## amorphous In0.23Ge0.14Te0.22S0.41
ML-r²SCAN with HSE06's shift results
remark: a learned potential made the glass; this method failed a lab check
estimated Tauc gap energy E_T: 1.09 eV

## amorphous Se38Ge26Sn6Te30
ML-r²SCAN with HSE06's shift results
remark: a learned potential made the glass; this method failed a lab check
estimated Tauc gap energy E_T: 0.80 eV

## amorphous Al0.72Y0.28O1.5
ML-r²SCAN with HSE06's shift results
remark: a learned potential made the glass; this method failed a lab check
estimated Tauc gap energy E_T: 5.78 eV

## amorphous La0.73Zr0.27O1.635
ML-r²SCAN with HSE06's shift results
remark: a learned potential made the glass; this method failed a lab check
estimated Tauc gap energy E_T: 5.09 eV